| compound | symmetry | functional | cohesive energy per atom [eV atom⁻¹] |
|---|---|---|---|
| InSr | No. 6 | ML-DFT (r2SCAN) | 2.66 |
| Au5Pt4Ge | No. 111 | ML-DFT (r2SCAN) | 4.43 |